Neural-network predictions for known or invented materials.

We ran ML-r2SCAN on amorphous Ta48Si32Nb20 oxide (remark: a learned potential made the glass) and found that its energy of formation is -2.9 eV per atom.